Compound; Symmetry; Functional; Onset of direct absorption at 10 per μm [eV]
Cs2RuCl5F; #107; ML-r2SCAN+rVV10 shifted to the HSE06 gap; 3.61